Estimates, from a fitted model

# ML-estimated incompressibility [GPa]; ML-estimated melting temperature T_m [K]; ML-estimated Debye temperature [kelvin]
Fe₂Si₂CuO₈ is 120 1500 548
KNa₂CeSi₁₂Os₄ is 110 1600 372
LaTeBr [Pnma] is 45 1400 199
Sr₀.₄Eu₀.₆ is 12 1000 123
Ti₃N₂ is 220 2600 656
Ag₂MgC₂O₆ [R3̄] is 90 1000 358
YbCu₂.₇₉Al₉.₂₁ is 100 1200 448
Co₂ZrSi is 190 1900 448
La₀.₁Sr₀.₉MnO₃ is 140 1900 507
DyNiO3 is 190 1800 454
nickel stannate is 190 2100 507
Ni₄Sb₁₀.₃₆Sn₁.₆₄ is 80 930 238
Mg₂Sb is 39 1200 261
Pb₂AgZn₂CdF₁₁ is 69 930 253
SrKF₃ is 44 1400 336
Sm2Ir2S7 is 110 1700 312